Approximate values from a learned model (not simulated directly):

With ML-r2SCAN with HSE06 band edges, we obtain for Si_B in boron arsenide (BAs) in F-43m, #216 (at the allowed chemical potentials that minimize its formation energy) (remark: further charges may be stable) a formation energy (EF = Eg/2) of 1.8 eV. Calculations on tetragonal ZrS (001) on top of cubic GeTe (100) with ML-r2SCAN+rVV10 with HSE06 band edges (remark: this method failed a lab check) yield an Ec − EF at the interface of 0.0 eV. Calculations on largely disordered ReTl on an a-Al2O3 substrate with ML-r²SCAN (remark: a learned potential made the glass) yield a W_sep (unrelaxed) of 0.5 J/m2. Calculations on AgGe5As6 in C2/m with ML-r2SCAN+rVV10 yield a formation energy of 0.1 eV/atom. Calculations on Ga4LuCuNbTi(1 1 2) in P4/mmm, #123 with ML-r²SCAN yield a vacuum work function of 4.2 eV. With ML-RPBE, we obtain for the (100) surface of Os4GeSi3 in P21 an E_ads(C) from RPBE of 2.6 eV. With ML-r2SCAN, quasi-harmonic to first order, we obtain for Al5SbO12 in C2/m, #12 an average linear CTE at room temperature (r2SCAN) of 4 ppm/K. Calculations on Hg2CuSbSn4 in Pmn2_1, #31 with ML-HSEsol yield an estimated bandgap energy of 0.0 eV.